Surrogate-model predictions

Ca3SiO(001)/GaP(110) junction / ML-r²SCAN+rVV10 / W_sep: 1.31 J m⁻²
NiAl(110) bonded to IrO2(101) / ML-r²SCAN+rVV10 (remark: this method has passed no lab check, and failed one on pairs that react) / W_sep: 3.43 J m⁻²
Pm-3m ZrRu(110) on Pna21 BiInO3(100) / ML-r²SCAN+rVV10 (remark: this method failed a lab check: work of separation) / W_sep: 3.17 J m⁻²
P63/mmc Sr(0001) on Fd-3m HfMo2(110) / ML-r²SCAN+rVV10 / W_sep: 1.97 J m⁻²
AgMg(110) bonded to ZnWO4(010) / ML-r²SCAN+rVV10 (remark: this method failed a lab check: a work of adhesion's change between two substrates) / W_sep: 1.02 J m⁻²
P-62m Pt2Ge(10-10) on Pm-3n Mo3Si(100) / ML-r²SCAN+rVV10 / W_sep: 4.85 J m⁻²
I4/mmm In(110) on I41/a BaMoO4(101) / ML-r²SCAN+rVV10 (remark: this method failed a lab check: work of separation) / W_sep: 0.42 J m⁻²
HfB2(11-20)/RuAl(100) junction / ML-r²SCAN+rVV10 / W_sep: 6.34 J m⁻²